The following values are all machine-learning estimates of the named functional's results, rather than calculations or measurements. Some random noise has been added.

The estimated HSE06 pair stabilization energy (energy saved by combining two neutral defects into a neutral complex) for an extra Mo atom on the monolayer immediately neighbouring the Sc adatom in monolayer WSe2 is about 3.45 eV.
The estimated HSE06 data give the pairing energy (neutral pair from neutral constituents, > 0 is attractive) for the Na_Cu-Sc_i associate in Cu2O (Pn-3m, #224) as 1.33 eV.
Next is Na_{i}-v_{As} in CuAu-I ordered In0.5Ga0.5As (P-4m2, ordered alloy phase), where estimated HSE06 puts the pairing energy for neutral defects (energy released on pairing) at about 1.8 eV.
For a system consisting of an Au–Sb defect pair (Au_{i}–Sb_{N}) in sinoite (disilicon dinitride oxide), the estimated HSE06 binding energy (positive if they attract) (between neutral defects) is 0.1 eV.
The predicted binding energy (positive if they attract) (between neutral defects) for a molybdenum–ruthenium defect pair (Mo_i–Ru_i) in calcium difluoride (Fm-3m, no. 225), using estimated HSE06, is about 1.32 eV.
Here the binding energy (positive if they attract) (between neutral defects) for a vacancy of C next to Se on C's site in C (Fd-3m) is given by estimated HSE06 as about 10.77 eV.
At the estimated HSE06 level, the binding energy (positive if they attract) (between neutral defects) for the complex formed by substitutional Cd on the In site and substitutional Sn on the In site (Cd_In–Sn_In) in InP is 1.6 eV.
Evaluating the E_bind (neutral pair from neutral constituents, positive = bound) for the Bi-Cl pair (Bi_Ge–Cl_O) in α-quartz germanium dioxide with estimated HSE06 gives 2.3 eV.
The estimated HSE06 number for the binding energy (positive if they attract) (between neutral defects) of the N_i-Au_i associate in ferroelectric orthorhombic HfO2 is 1.6 eV.
Estimated HSE06 complex binding energy for neutral defects (positive means attraction) for a Cl–H defect pair (Cl_O–H_i) in fluorite ceric oxide: 0.3 eV.
Estimated pair binding energy for the Nb-on-W substitution next to the Cu adatom in monolayer WSe2 (remark: all defects neutral) (estimated HSE06): 1.89 eV.
